crystal; space group; system; method; remark; (0/+) donor level above the valence band [eV]
monoclinic silver vanadium oxide; C2/m, #12; Sr substituting for Ag (Sr_Ag); ML-r2SCAN with HSE06 band edges; further charges may be stable; 1.92
Ni2PdF6; P-31m; F vacancy; ML-r2SCAN with HSE06 band edges; further charges may be stable; 2.03
monoclinic titanium dioxide; P21/c, #14; W substituting for Ti (W_Ti); ML-DD-RSH-CAM; further charges may be stable; 3.59
Zn3In2Se6; R3; Sn on In's site; ML-DD-RSH-CAM; further charges may be stable; 1.99
tetragonal As2 Mg1 O4; P42/mbc, #135; interstitial As (As_i); ML-DD-RSH-CAM; further charges may be stable; 3.23
orthorhombic calcium fluoride; -; S substituting for F (S_F); ML-r2SCAN with HSE06 band edges; further charges may be stable; 3.46
GeO2; P3121; Al on Ge's site; ML-r2SCAN with HSE06 band edges; further charges may be stable; 0.73
monoclinic Hf1 O4 W1; C2/c, #15; W-on-Hf antisite defect (W_Hf); ML-HSE06 hybrid DFT; further charges may be stable; 0.80
tetragonal Hf1 O5 Sr3; P4/nmm, #129; Co substituting for Hf (Co_Hf); ML-HSE06 hybrid DFT; further charges may be stable; 0.47
AlN; F-43m; O on N's site; ML-DD-RSH-CAM; further charges may be stable; 5.25
C9H5N3; P21/c; Se on N's site; ML-HSE06 hybrid DFT; further charges may be stable; 1.26
cubic zirconium oxysulfide; P213, #198; F substituting for S (F_S); ML-HSE06 hybrid DFT; further charges may be stable; 3.55
cubic Ge1 Si7; P-43m, #215; Se substituting for Ge (Se_Ge); ML-r2SCAN with HSE06 band edges; further charges may be stable; 0.80
tetragonal As1 Nb1 O8 Pr2; I-4m2, #119; C substituting for O (C_O); ML-DD-RSH-CAM; "further charges may be stable; 4f levels left out"; 4.44
orthorhombic O8 Si1 Sn3; Immm, #71; Pt substituting for O (Pt_O); ML-r2SCAN with HSE06 band edges; further charges may be stable; 2.12
orthorhombic calcium zirconate; Pnma, #62; Cl substituting for O (Cl_O); ML-r2SCAN with HSE06 band edges; further charges may be stable; 5.49